Properties predicted by machine learning (not first-principles results)

MgMnO3 ilmenite; ML-r²SCAN+U; conduction-band effective mass: 5 m0
C25H32F6AsO2PRu (space group P1); ML-r²SCAN+rVV10; conduction-band effective mass: 9 m0
Fe2H29C35N7O7 (space group P-1); ML-r²SCAN+rVV10; conduction-band effective mass: 7 m0
C11H16Ta2O4S (space group P2_1); ML-r²SCAN+rVV10; conduction-band effective mass: 9 m0
K4DyEr3Cd4Te12 (space group R-3); ML-r²SCAN+rVV10; conduction-band effective mass: 0.6 m0
KNaCeBr6 (space group P-31c); ML-r²SCAN+rVV10; conduction-band effective mass: 48 m0
LiRhSi2O6 (space group C2/c); ML-r²SCAN; conduction-band effective mass: 2.4 m0
Tl2Ga2Mo3WO16 (space group P-1); ML-r²SCAN; conduction-band effective mass: 7 m0
BaGaF5 (space group P2_12_12_1); ML-r²SCAN; conduction-band effective mass: 0.6 m0
Ca3Ga3SbGe2O14 (space group P321); ML-r²SCAN; conduction-band effective mass: 0.4 m0
SrCu2GeS4 (space group Pmn2_1); ML-r²SCAN; conduction-band effective mass: 0.3 m0
B14H18N2O6 (space group P-1); ML-r²SCAN+rVV10; conduction-band effective mass: 5 m0
Ga2NiF6 (space group Pnnm); ML-r²SCAN; conduction-band effective mass: 4 m0
Ti6WO12 (space group R-3); ML-r²SCAN; conduction-band effective mass: 4 m0
Ga2Te4As6PdSe8 (space group C2/m); ML-r²SCAN+rVV10; conduction-band effective mass: 0.4 m0
Mg6Ti3CrI20 (space group P2); ML-r²SCAN+U+rVV10; conduction-band effective mass: 10 m0
NaSbH2Cl8 (space group C2/m); ML-r²SCAN+rVV10; conduction-band effective mass: 1.8 m0
GeSb4O6S (space group P-3m1); ML-r²SCAN+rVV10; conduction-band effective mass: 0.6 m0
C10H17Cl5NbMgS2 (space group P-1); ML-r²SCAN+rVV10; conduction-band effective mass: 18 m0
BeS4N3O2F3 (space group P-1); ML-r²SCAN+rVV10; conduction-band effective mass: 6 m0
Cs4La3YS8 (space group R-3m); ML-r²SCAN+rVV10; conduction-band effective mass: 0.6 m0
KSeS2 (space group P1); ML-r²SCAN+rVV10; conduction-band effective mass: 0.8 m0
SnTeBr6 (space group P-31m); ML-r²SCAN+U+rVV10; conduction-band effective mass: 0.8 m0
La2OS2 (space group P213); ML-r²SCAN; conduction-band effective mass: 2.5 m0